Estimated by a model fitted to DFT

hexagonal Nb₂AlC(0001)/cubic Ge(111); ML-predicted r2SCAN+rVV10 (remark: this method failed a lab check: work of separation); ideal work of separation (W_sep) 3.28 J/m²